Estimated by a model fitted to DFT

Calculations on Al(111) on SiC(110) (zinc blende structure) with estimated r2SCAN+rVV10 (remark: this method failed its lab check) yield a W_sep of 2.6 J/m2. Calculations on Fm-3m Cu(100) on Fm-3m Cs2TeBr6(100) with estimated r2SCAN+rVV10 (remark: this method failed a lab check: work of separation) yield a W_sep of 0.3 J/m2.